Estimates, from a fitted model

Columns: ML-estimated band gap E_g [electron volts]; ML-estimated compression modulus [GPa]; ML-estimated Young's modulus [GPa]
NiAgNO₄ is 2.87, 56, 51
RhCoLi₃S₄O₇ is 2.20, 58, 74
CeK₃I₆ is 2.74, 11.9, 15.0
SnZr₀.₄₄Ti₀.₅₆Se₃ is 0.72, 32.5, 45.7
Ba2CdO3 is 3.18, 82, 94
PbCs₂Cl₂O₆F₂ is 5.09, 19.9, 20.9
Rb2Ag4O3 is 2.14, 34.9, 31.4
Ga₂Ag₂SiS₆ is 3.07, 47.8, 56